Output of a DFT surrogate for real and hypothetical materials.

ML-r²SCAN gives hexagonal LuCu₅ (P6/mmm) a bulk modulus B0 of 129 GPa.

ML-HSE06 + spin-orbit coupling predicts that the interface of ZnS₀.₃₁₂₅Se₀.₅Te₀.₁₈₇₅ with Zn₀.₃₇₅Mg₀.₆₂₅S₀.₁₈₇₅Se₀.₈₁₂₅ (substrate: MgS(001)) (remark: this method failed a lab check) has a band offset VBM(ZnS₀.₃₁₂₅Se₀.₅Te₀.₁₈₇₅) − VBM(Zn₀.₃₇₅Mg₀.₆₂₅S₀.₁₈₇₅Se₀.₈₁₂₅) of 0.82 eV.

ML-r²SCAN predicts that orthorhombic SiAs (Pbam) (temperature: 300) has a directionally averaged lattice thermal conductivity κl at room temperature for a monoisotopic composition (Peierls–Boltzmann equation, r2SCAN) of 27.9 W/(m·K).

ML-r²SCAN gives AuCu on Si(111), with segregated Be an energy per unit interface area of 0.60 J/m2.

ML-HSE06 + spin-orbit coupling predicts that In0.5Al0.5As/In0.625Al0.25Ga0.125As0.8125P0.1875 on InP(001) (remark: this method failed a lab check) has a band offset CBM(In₀.₆₂₅Al₀.₂₅Ga₀.₁₂₅As₀.₈₁₂₅P₀.₁₈₇₅) − CBM(In₀.₅Al₀.₅As) of -0.24 eV.

an ML model of a dielectric-dependent hybrid + spin-orbit coupling gives the interface of CaHf₀.₂₅Ti₀.₇₅O₃ with BiGa₀.₂₅Sc₀.₇₅O₃ (substrate: SrTiO₃(001)) (remark: this method failed a lab check) a band offset CBM(BiGa₀.₂₅Sc₀.₇₅O₃) − CBM(CaHf₀.₂₅Ti₀.₇₅O₃) of 0.53 eV.

ML-r²SCAN predicts that tetragonal CuGaO₂ (P4̄m2) (remark: without LO-TO splitting) has a highest phonon wavenumber at q = 0 (without LO–TO splitting) of 679 cm⁻¹.

ML-r2SCAN+U predicts that orthorhombic MgNpScV₂O₁₀ (Cmcm) has an electron effective mass of 11.6 m_e.

ML-r2SCAN+rVV10 with HSE06 band edges gives monolayer SnS₂ contacted by 1T-TaS₂ (remark: this method failed a lab check) a Schottky barrier Φn of 0.36 eV.

ML-r2SCAN+rVV10 gives the (111) surface of PtH2Cl6 (C2/c) (from the bulk band edges) a valence band maximum below the vacuum level of 7.49 eV.

ML-r²SCAN predicts that Mn in contact with a-HfO₂ (remark: a learned potential made the glass) has a rigid work of separation of 2.91 J/m2.

ML-r2SCAN+rVV10 gives a Mo(110)/B-terminated HfB₂(0001) (aluminium diboride type) stack (remark: this method failed a lab check) a W_sep of 6.12 J/m2.

ML-r²SCAN predicts that triclinic La₁₆Bi₁₆O₄₇S (P1) (remark: without LO-TO splitting) has a highest phonon wavenumber at q = 0 (without LO–TO splitting) of 645 cm⁻¹.

an ML model of a dielectric-dependent hybrid + spin-orbit coupling gives BaTiO3/Ba0.5Pb0.5Hf0.75Ti0.25O3 on KTaO3(001) (remark: this method failed a lab check) a band offset CBM(Ba₀.₅Pb₀.₅Hf₀.₇₅Ti₀.₂₅O₃) − CBM(BaTiO₃) of 0.85 eV.

ML-r2SCAN+rVV10 with HSE06 band edges predicts that a ZrH₂(101)/LiNbO₃(112̄0) Schottky contact (remark: this method failed a lab check) has a Schottky barrier Φn of 0.62 eV.

ML-r²SCAN gives Sc and W on each other's sites in ScWGe2 (Pbam) (charge: 0) an antisite pair formation energy (nearby sites) of 1.09 eV.